# Learned estimates of DFT results for materials that may not exist

Calculations on In7Ga5S18 (Cm) with ML-r2SCAN+rVV10 (remark: without LO-TO splitting) yield a highest optical phonon frequency at Γ of 408 cm-1.

With ML-r2SCAN, we obtain for a TiGe₂ contact to GaN(101̄0) an energy per unit interface area of 0.96 J/m^2.

With an ML model of a dielectric-dependent hybrid + SOC, we obtain for the KNb₀.₇₅Sb₀.₂₅O₃/CaSnO₃ interface on Ba₀.₅Pb₀.₅TiO₃(001) (remark: this method failed a lab check) a hole barrier from KNb₀.₇₅Sb₀.₂₅O₃ into CaSnO₃ of 0.51 eV.

With ML-HSE06 + SOC, we obtain for In0.25Al0.75P/Si0.46875Ge0.40625Sn0.125 on Ge(110) (remark: this method failed a lab check) an electron barrier from In₀.₂₅Al₀.₇₅P into Si₀.₄₆₈₇₅Ge₀.₄₀₆₂₅Sn₀.₁₂₅ of -0.12 eV.